an ML model of the study of a defect (r2SCAN+rVV10, against HSE06's band edges) predicts that a F substitutional on Se in HgZn3Se4 (Pmn2_1) (remark: further charges may be stable) has a defect's formation energy in mid-gap, under the growth that favours it of 1.1 eV.